Task: estimate the ML-r2SCAN with HSE06 band edges result for a P_C center in CaC2 (I4/mmm) (under the most favorable growth conditions for the defect) (remark: further charges may be stable).
Answer: formation energy with Fermi level in mid gap 1.1 eV

Task: estimate the ML-r2SCAN with HSE06 band edges result for a Mg_Ga center in Ga2CuAsS2 (I-4m2) (under the most favorable growth conditions for the defect) (remark: further charges may be stable).
Answer: formation energy with Fermi level in mid gap 0.8 eV

Task: estimate the ML-r2SCAN with HSE06 band edges result for a C_P center in Ga2InAlAs2P2 (P-1) (under the most favorable growth conditions for the defect) (remark: further charges may be stable).
Answer: formation energy with Fermi level in mid gap 1.5 eV

Task: estimate the ML-r2SCAN with HSE06 band edges result for an O_F center in CuBaSF (P4/nmm) (under the most favorable growth conditions for the defect) (remark: further charges may be stable).
Answer: formation energy with Fermi level in mid gap 0.0 eV

Task: estimate the ML-r2SCAN with HSE06 band edges result for a N_i center in Bi3SbO7 (P-1) (under the most favorable growth conditions for the defect) (remark: further charges may be stable).
Answer: formation energy with Fermi level in mid gap 4.1 eV

Task: estimate the ML-r2SCAN+rVV10 with HSE06 band edges result for Eu on Zn's site in MgZn2CdSnSe6 (Pccn) (in the growth that favours it most) (remark: further charges may be stable).
Answer: formation energy with Fermi level in mid gap 1.3 eV

Q: What does ML-r2SCAN+rVV10 with HSE06 band edges give for a U_i center in UTl4Se4 (C2/m) (under the most favorable growth conditions for the defect) (remark: further charges may be stable)?
A: The formation energy with Fermi level in mid gap is 2.1 eV.

Q: What does an ML model of the study of a defect (r2SCAN+rVV10, against HSE06's band edges, with one trapped carrier's self-interaction removed) give for S on Cl's site in K2MgSnBr2Cl4 (P21/m) (remark: further charges may be stable)?
A: The defect's formation energy in mid-gap, under the growth that favours it is 0.3 eV.

Task: estimate the ML model of the study of a defect (r2SCAN, against HSE06's band edges) result for a Br_i center in α-Mo3Bi2O12 (remark: further charges may be stable).
Answer: defect's formation energy in mid-gap, under the growth that favours it 2.4 eV

Task: estimate the ML-r2SCAN+rVV10 with HSE06 band edges result for a V_S center in Ga2TeS2 (I41md) (under the most favorable growth conditions for the defect) (remark: further charges may be stable).
Answer: formation energy with Fermi level in mid gap 1.6 eV

Q: What does ML-r2SCAN+rVV10 with HSE06 band edges give for interstitial H in BaS2 (C2/c) (in the growth that favours it most) (remark: further charges may be stable)?
A: The formation energy with Fermi level in mid gap is 1.6 eV.

Task: estimate the ML-r2SCAN+rVV10 with HSE06 band edges result for an Al_Sn center in SnZnCuAgTe4 (I-4) (under the most favorable growth conditions for the defect) (remark: further charges may be stable).
Answer: formation energy with Fermi level in mid gap 0.1 eV

Q: What does ML-r2SCAN with HSE06 band edges give for an Al_Ge center in CuY3GeSe7 (P63) (under the most favorable growth conditions for the defect) (remark: further charges may be stable)?
A: The formation energy with Fermi level in mid gap is 0.0 eV.

Q: What does ML-r2SCAN with HSE06 band edges give for Ta on Ga's site in CdGaTaO5 (C2/c) (in the growth that favours it most) (remark: further charges may be stable)?
A: The formation energy with Fermi level in mid gap is -1.1 eV.

Task: estimate the ML model of the study of a defect (r2SCAN, against HSE06's band edges) result for a Ni_i center in SnMgNa2Te4 (I-4) (remark: further charges may be stable).
Answer: defect's formation energy in mid-gap, under the growth that favours it 1.5 eV

Q: What does an ML model of the study of a defect (r2SCAN+rVV10, against HSE06's band edges) give for a Li_i center in ZnCd2Hg2Se5 (I-4m2) (remark: further charges may be stable)?
A: The defect's formation energy in mid-gap, under the growth that favours it is 0.0 eV.